ML estimates for possibly hypothetical materials (not calculations):

The (110) surface of InAl7Sb8 (space group F-43m) (from the bulk band edges) was studied in ML-r²SCAN+rVV10, where its ionization potential equals 5.01 eV. The (100) surface of SrMg2Ti2O7 (space group Imm2) (from the bulk band edges) was studied in ML-HSE06 hybrid DFT, where its ionization potential equals 6.01 eV.